Estimated by a model fitted to DFT

Task: estimate the ML-estimated HSE06 result for the nearest-neighbour pair of a single Ca atom replacing Si and a single Te atom replacing Si in Si-I.
Answer: fixed-charge binding energy (q = 0) 2.23 eV

Q: What does ML-estimated HSE06 give for titanium substituting for zirconium beside substitutional antimony on the zirconium sublattice in monoclinic ZrO2 [P21/c] (remark: shallow levels aren't counted)?
A: The position of the +1/-1 level above the VBM is 3.54 eV.

Q: What does ML-estimated HSE06 give for the V_Si-Li_i complex in 4H-SiC [P63mc]?
A: The binding energy of the complex formed via v_Si(-3) + Li_i(+1) → v_Si–Li_i(-2) is 4 eV.

Q: What does ML-predicted HSE06 give for the Ge_Ga-Ga_i pair in wurtzite GaN?
A: The binding energy of the neutral pair is 0.37 eV.

Q: What does estimated r2SCAN give for interstitial sulfur diffusion in InP [F-43m] (zinc-blende, charge -2)?
A: The migration barrier is 1.15 eV.

Task: estimate the ML-HSE06 result for a H_i interstitial beside an extra, interstitial F atom in ferroelectric orthorhombic HfO2 (remark: shallow levels aren't counted).
Answer: +1/0 level, VBM-referenced 0.91 eV

Task: estimate the ML-HSE06 result for the 1NN complex of Na occupying one Ga site with substitutional K on the Ga site in β-Ga2O3.
Answer: binding energy when E_F lies at the conduction band's bottom -1.04 eV

Task: estimate the surrogate HSE06 result for a K_i interstitial beside Hf at an Al site in wurtzite AlN (remark: shallow levels aren't counted).
Answer: 0/-1 thermodynamic level (from VBM) 5.33 eV